Estimates, from a fitted model

For each compound: ML-estimated direct bandgap [electron volts]; ML-estimated energy gap [electron volts]; ML-estimated volume per atom [Å³]; ML-estimated enthalpy of formation from the elements [eV/atom]; ML-estimated Debye θ [K]
RbDySe2: 3.61 3.05 30.2 -2.0 220
Bi0.1In0.9Br: 1.91 1.71 32.9 -0.73 132
Ag3BiS3: 1.70 1.57 22.1 -0.21 134
Rb2ZrTlI7: 2.22 2.09 43.5 -1.3 105
Tl2Tb8Se13: 1.93 1.56 26.3 -1.9 206
ZnCrO4: 3.04 2.31 12.48 -1.7 435
HgH4C6O2N4: 3.65 3.27 11.97 0.02 206
Al0.35In0.65P: 2.48 2.20 23.5 -0.49 352